formula & method & remark & electron barrier [eV] \\
\hline
Co2MnSi(111)/Bi2Se3O10(100) & ML-r2SCAN+rVV10 with HSE06 band edges & this method failed a lab check & 1.64 \\
Ca(111)/ZnGa2O4(110) & ML-r2SCAN+rVV10 with HSE06 band edges & this method failed a lab check & 0.28 \\
PtAl(100)/Sr4As2O(001) & ML-r2SCAN+rVV10 with HSE06 band edges & this method failed a lab check & 0.70 \\
BaNb4O6(001)/WSe2(0001) & ML-r2SCAN+rVV10 with HSE06 band edges & this method failed a lab check & 0.25 \\
P63/mmc Ti(10-10) on P-3c1 Mg4Ta2O9(0001), fit 2 & ML-r2SCAN+rVV10 with HSE06 band edges & this method failed a lab check & 0.99 \\
WSi2(110)/BaZrO3(100), coincidence cell 3 & ML-r2SCAN+rVV10 with HSE06 band edges & this method failed a lab check & 1.41 \\
NbIr(100)/GeSe(100) & ML-r2SCAN+rVV10 with HSE06 band edges & this method failed a lab check & 0.42 \\
BaMoO3(100)/Cu2CdSiSe4(010) & ML-r2SCAN+rVV10 with HSE06 band edges & this method failed a lab check & 0.12 \\
ZrPtGe(100)/ZnSiAs2(100) & ML-r2SCAN+rVV10 with HSE06 band edges & this method failed a lab check & 1.16 \\
PtIn2(111)/Ca3SiO(110) & ML-r2SCAN+rVV10 with HSE06 band edges & this method failed a lab check & 0.80 \\
Sb2Te(0001)/LaTaO4(100), coincidence cell 2 & ML-r2SCAN+rVV10 with HSE06 band edges & this method failed a lab check & 2.24 \\
Pm-3n Mo3Ge(100) on F-43m MgTe(110) & ML-r2SCAN+rVV10 with HSE06 band edges & this method failed a lab check & 1.21 \\
C2/m TaAs2(10-1) on R-3m KTbS2(10-14), fit 2 & ML-r2SCAN+rVV10 with HSE06 band edges & this method failed a lab check; 4f levels left out & 1.79 \\
VRh3(100)/cubic ZnS(100) & ML-r2SCAN+rVV10 with HSE06 band edges & this method failed a lab check & 1.83 \\
Ir(111)/CaGe2O5(10-1), coincidence cell 2 & ML-r2SCAN+rVV10 with HSE06 band edges & this method failed a lab check & 1.81 \\
NiMnSb(110)/Li2S(110), coincidence cell 2 & ML-r2SCAN+rVV10 with HSE06 band edges & this method failed a lab check & 1.54 \\
TaB2(0001)/Sc2Te3(001) & ML-r2SCAN+rVV10 with HSE06 band edges & this method failed a lab check & 0.10 \\
P63/mmc C(0001) on I-42d CdSnP2(110) & ML-r2SCAN+rVV10 with HSE06 band edges & this method failed a lab check & 0.31 \\
YbHg(110)/Ge(100), coincidence cell 3 & ML-r2SCAN+rVV10 with HSE06 band edges & this method failed a lab check & 0.61 \\
I4/mmm Mn2Au(001) on Ia-3 In2O3(110) & ML-r2SCAN+rVV10 with HSE06 band edges & this method failed a lab check & -0.38 \\
FeSn(10-10)/AcCl3(10-10) & ML-r2SCAN+rVV10 with HSE06 band edges & this method failed a lab check & 2.06 \\
Fm-3m Pb(100) on Pmc21 GaInN2(100) [wurtzite (11-20)] & ML-r2SCAN+rVV10 with HSE06 band edges & this method failed a lab check & 0.14 \\
YGa2(0001)/SiO2(001) (P43212) & ML-r2SCAN+rVV10 with HSE06 band edges & this method failed a lab check & 2.48 \\
NdCd(110)/t-ZrO2(001) & ML-r2SCAN+rVV10 with HSE06 band edges & this method failed a lab check; 4f levels left out & 0.82 \\